Machine-learning estimates for real and hypothetical materials (not first-principles results):

ML-r2SCAN+rVV10 gives LaOBr(001) on a TaSi2(0001) substrate (remark: this method failed a lab check) a work of separation W_sep of 0.50 J m-2.

ML-HSE gives HfZr2Si3 (C2/m) an estimated band gap of 0.00 eV.

ML-r²SCAN gives NbZr on amorphous ZrO2 (remark: a learned potential made the glass; this method failed a lab check) an effective work function of 3.78 eV.

ML-r2SCAN+rVV10 gives BaHBr(001) on a BaSnO3(110) substrate, coincidence cell 2 (remark: this method failed a lab check) a work of separation W_sep of 0.60 J m-2.

an ML model of a dielectric-dependent hybrid + SOC predicts that the BiGaO3–SrxPb1−xTiO3 (x = 0.5) heterointerface, strained to La0.5Y0.5ScO3 (001) (remark: this method failed a lab check) has a CBO (Sr0.5Pb0.5TiO3 relative to BiGaO3) of -0.33 eV.

ML-r²SCAN gives Ba2AgGa (P21/m) an estimated band gap of 0.00 eV.

ML-r2SCAN+rVV10 predicts that a-SiLaPAlOx (Si:La:P:Al = 53:21:15:11) (remark: a learned potential made the glass) has a formation energy relative to the pure elements of -3.10 eV/atom.

ML-r2SCAN+rVV10 gives C14H10N2O (P-1) a m_e* of 5.7 mₑ.

ML-r2SCAN+rVV10 with HSE06 band edges gives LiCl(001) covered by Pt(001) a Schottky barrier to the conduction band of 4.53 eV.

ML-r²SCAN predicts that V3Zn7 (No. 186) has a plasma energy ħω_p of 2.12 eV.

ML-HSE gives Co3Mn2Ni15O45Ta10 (No. 6) an estimated band gap of 2.82 eV.

ML-r²SCAN predicts that Ho3O14Pb4Sc (No. 166) has a m_e* of 0.36 mₑ.

ML-HSE06 + SOC gives the ZnS1−xTex (x = 0.5625)–MgS heterointerface, strained to GaAs (001) (remark: this method failed a lab check) a VBO (ZnS0.4375Te0.5625 relative to MgS) of 2.32 eV.

ML-r²SCAN gives B2Ga5Mg21Pt10 (No. 25) a plasma energy ħω_p of 3.56 eV.

ML-r²SCAN predicts that crystalline TiZrN2 on amorphous Al2O3 (remark: a learned potential made the glass; this method failed a lab check) has an effective work function of 3.21 eV.

ML-r²SCAN predicts that PbHg2F6 (P321) has a m_e* of 0.89 mₑ.